Machine-learning estimates, not calculations

compound, symmetry, system, method, result
4H-SiC, P63mc, B on C's site next to interstitial N, estimated DFT-HSE06, Eb for B_{C}^- + N_{i}^+ → (B_{C}-N_{i})^0 (energy cost of separating the pair) 1.85 eV
Si-I, -, Cl–Mn complex (Cl_{i}–Mn_{i}), surrogate DFT-HSE06, Eb for Cl_{i}^+ + Mn_{i}^0 → (Cl_{i}-Mn_{i})^+ (energy cost of separating the pair) 0.99 eV
HfO2, "Pca21, No. 29", Ag–Ti complex (Ag_{Hf}–Ti_{Hf}), estimated DFT-HSE06, Eb for Ag_{Hf}^3- + Ti_{Hf}^2- → (Ag_{Hf}-Ti_{Hf})^5- (energy cost of separating the pair) -0.74 eV
wurtzite GaN, P63mc, "In on Ga's site next to interstitial vanadium (V, which isn't a vacancy)", surrogate DFT-HSE06, Eb for neutral defects (energy cost of separating the pair) 0.18 eV
α-Al2O3, "R-3c, No. 167", Ta–vacancy complex (Ta_{Al}–V_{O}), surrogate DFT-HSE06, Eb for Ta_{Al}^2+ + V_{O}^0 → (Ta_{Al}-V_{O})^2+ (energy cost of separating the pair) 1.08 eV
wurtzite AlN, -, Ag–As complex (Ag_{Al}–As_{N}), surrogate DFT-HSE06, Eb for neutral defects (energy cost of separating the pair) 2.19 eV
monoclinic ZrO2, P21/c, I on O's site next to Sr on Zr's site, surrogate DFT-HSE06, Eb for Fermi level at the host's own trapped hole's level (energy cost of separating the pair) 1.29 eV
cubic In2O3, -, Ag–S complex (Ag_{In}–S_{O}), estimated DFT-HSE06, Eb for Ag_{In}^2- + S_{O}^0 → (Ag_{In}-S_{O})^2- (energy cost of separating the pair) 0.74 eV